ML-DFT-r2SCAN predicts that La5Hf5Sc6Al4Rh20 [Cm] has a plasma frequency along the direction where it is lowest of 1.96 eV.

ML-DFT-r2SCAN predicts that orthorhombic Cr$_2$InAs [P222, #16] has a plasma frequency along the direction where it is lowest of 1.00 eV.

ML-DFT-r2SCAN gives CrMg9Pd2 [P4/mmm] a plasma frequency along the direction where it is lowest of 4.99 eV.

ML-DFT-r2SCAN predicts that SrNiZnGa2 [I-4m2] has a plasma frequency along the direction where it is lowest of 4.94 eV.

ML-DFT-r2SCAN gives YPt3Ni8 [R3m] a plasma frequency along the direction where it is lowest of 3.18 eV.

ML-DFT-r2SCAN gives monoclinic Ru$_4$PdSn$_2$ [C2/m, #12] a plasma frequency along the direction where it is lowest of 2.51 eV.

ML-DFT-r2SCAN predicts that orthorhombic Ce$_2$Sn$_3$Si$_5$ [Ibam, #72] has a plasma frequency along the direction where it is lowest of 2.58 eV.

ML-DFT-r2SCAN gives orthorhombic MgNiSi$_3$ [Cmmm, #65] a plasma frequency along the direction where it is lowest of 3.01 eV.

ML-r²SCAN+rVV10 gives triclinic NiRh$_4$S$_8$ [P$\bar{1}$, #2] a plasma frequency along the direction where it is lowest of 0.96 eV.

ML-DFT-r2SCAN predicts that monoclinic Ni$_8$YCo$_2$ [C2/m, #12] has a plasma frequency along the direction where it is lowest of 3.51 eV.

ML-DFT-r2SCAN predicts that CaZrSiOsRu [Cmcm] has a plasma frequency along the direction where it is lowest of 1.81 eV.

ML-DFT-r2SCAN gives monoclinic AlPdRuW$_2$ [C2/m, #12] a plasma frequency along the direction where it is lowest of 2.76 eV.

ML-DFT-r2SCAN gives Ca2RuCu3Ge4 [P4/mbm] a plasma frequency along the direction where it is lowest of 2.47 eV.

ML-DFT-r2SCAN gives hexagonal YMg$_6$Al$_4$Zn$_3$Au$_{10}$ [P6$_3$/mcm, #193] a plasma frequency along the direction where it is lowest of 3.89 eV.

ML-DFT-r2SCAN gives monoclinic Sc$_4$Ni$_2$Ga$_5$ [P2/m, #10] a plasma frequency along the direction where it is lowest of 3.00 eV.

ML-DFT-r2SCAN gives monoclinic Y$_4$Ni$_5$Cu$_2$ [P2/m, #10] a plasma frequency along the direction where it is lowest of 2.83 eV.

ML-DFT-r2SCAN predicts that HfFe4B4 [I41/acd] has a plasma frequency along the direction where it is lowest of 1.42 eV.

ML-r²SCAN+U predicts that orthorhombic Ba$_2$La$_2$Cu$_2$Sr$_2$O$_{11}$ [Pmmm, #47] has a plasma frequency along the direction where it is lowest of 0.43 eV.

ML-DFT-r2SCAN predicts that monoclinic LiRh$_2$Ir$_8$ [C2/m, #12] has a plasma frequency along the direction where it is lowest of 3.75 eV.

ML-DFT-r2SCAN gives Pt5AuGa [P4/mmm] a plasma frequency along the direction where it is lowest of 5.50 eV.

ML-DFT-r2SCAN gives orthorhombic Dy$_5$Pd$_2$In$_4$ [Pbam, #55] a plasma frequency along the direction where it is lowest of 1.90 eV.

ML-DFT-r2SCAN gives trigonal Mg$_2$ZrIr$_3$ [P$\bar{3}$m1, #164] a plasma frequency along the direction where it is lowest of 5.53 eV.

ML-DFT-r2SCAN predicts that Sr2Au3InSi4 [P-4m2] has a plasma frequency along the direction where it is lowest of 2.65 eV.

ML-DFT-r2SCAN gives monoclinic BaAuIn$_6$ [C2/m, #12] a plasma frequency along the direction where it is lowest of 3.66 eV.